Neither calculated nor measured, every value below is a machine-learned model's estimate of what the named method would find. Some random noise has been added.

Going by ML-predicted HSE06, the binding energy (energy released on pairing) for neutral pair from neutral constituents for Mg substituting for Al neighboring F substituting for As (Mg<sub>Al</sub>–F<sub>As</sub>) in zinc-blende aluminium arsenide should be 2.44 eV.
We report the ML-predicted r2SCAN interfacial segregation energy for the Li_i defect at the interface of Tl on Ge (001) (remark: an idealized interface) as about -0.64 eV.
Applied to the Cu (111)/pseudobrookite-type Ta$_{3}$N$_{5}$ (011) interface after the addition of 11.6 atoms of H per square nanometre (remark: this method failed its lab check), ML-predicted r2SCAN+rVV10 gives the impurity-modified work of separation as 0.89 J/m².
For the (Ag_Ge–Nb_Ge) defect complex in diamond-cubic Ge (#227), ML-predicted HSE06 gives the binding energy E_b (neutral defects, positive = bound) as 1.3 eV.
Applied to an extra S atom on the monolayer paired with an adsorbed Ag atom at nearest-neighbour distance in ML WSe$_{2}$, ML-predicted HSE06 gives the defect binding energy (pair and separate parts all uncharged, positive means bound) as about 2.1 eV.
With the ML-predicted r2SCAN functional, the relaxed work of separation (impurity left on the energetically preferred surface) for Ir (111) on fluorite-type SrF$_{2}$ (110) with C at 0.13 monolayer coverage between them (remark: not checked against measurements) works out to 0.1 J/m².
ML-predicted HSE06 puts the stepwise interstitial binding energy for interstitial B attached to a cluster of four Al substituted next to a vacancy in silicon (Si) (remark: all defects neutral) at 3.5 eV.
The table lists the ML-predicted HSE06 pairing energy (positive means attraction) for neutral defects for the oxygen–molybdenum complex (O_Ge–Mo_i) in α-Ge as about 2.4 eV.
For the N_{O}-Cr_{i} complex in cubic indium(III) oxide, the ML-predicted HSE06 binding energy (positive if they attract) (between neutral defects) is 3.67 eV.
ML-predicted r2SCAN | the Cd (0001)/lithium niobate-type LiTaO$_{3}$ (11-20) boundary decorated with an amount of Cr equivalent to 0.82 ML (remark: not checked against measurements) | relaxed work of adhesion | 1.1 J/m²
ML-predicted HSE06 binding energy (positive if they attract) (between neutral defects) for interstitial Li adjacent to substitutional vanadium in Si-I: about 0.88 eV.
If ML-predicted HSE06 is used for the (Cu_Si–Cu_Si) defect complex in zinc blende SiGe (an ordered alloy), the resulting binding energy of the complex (neutral pair from neutral constituents, positive = bound) is 0.6 eV.
Result for the vacancy-centred Te3BiV cluster in silicon-I (remark: all defects neutral), ML-predicted HSE06 level, cumulative binding energy: 10.3 eV.
The predicted bulk-to-interface transfer energy (dopant energy at the best interface site minus that in the semiconductor) for the a-Sn$_{0.6}$Zn$_{0.4}$O$_{1.6}$/Si (001) interface with one Nb atom in an interstitial position (remark: an idealized interface; a learned potential made the glass), using ML-predicted r2SCAN, is -0.7 eV.
When a Br-on-O substitution complexed with a vanadium-on-Sc substitution in cubic Sc2O3 is treated with ML-predicted HSE06, the binding energy (positive if they attract) (between neutral defects) is about 0.3 eV.
What does ML-predicted HSE06 give for the binding energy of the added interstitial of diamond-cubic Ge (Fd-3m) containing the Cl_i defect attached to the vacancy-dopant cluster P3V (remark: all defects neutral)? 2.6 eV.
